Estimates, from a fitted model

ML-estimated tensile modulus [GPa]:
Ti10In3Sb6P3 140
W0.7Se0.3O3 90
NaV 28.7
Ag2CdO2 57
Ti0.7522Ge0.1328Cr0.112O0.0018 164
La0.03Ca0.97B6 216
GaPSc3 171
Ti2SeC 264
Hf4NbGe4N 243
Co3PBr12 17.5
CrAuGe 96
Fe0.95Mn0.05 206
La2Ta3GaO12 170
Yb2Ge2Te7 (C2/m) 36.4
Cl0.94Br0.06 10.3
Ti0.14Nb0.86C 501
Ag2Se0.91S0.09 32.5
LaScSi 97
Sr4TiN4 90
Ir7Fe 487
Ta0.91V0.09C 515
Er0.667Yb0.5336Gd0.1334Lu0.667Si2O7 (C2/m) 186
Y0.59Gd0.41Fe2 (Fd-3m) 120
WNiSe (Im-3m) 115
Ti0.55W0.45C 519
La2Ru2S7 102
Hf2GeC 247
Sc0.71V0.29Co2 170
Ti3Si0.74Ge0.26C2 (P63/mmc) 327
GeAs0.08Sb1.92Te4 49.0
Ti0.84Ta0.16C 481
Cu2BS 120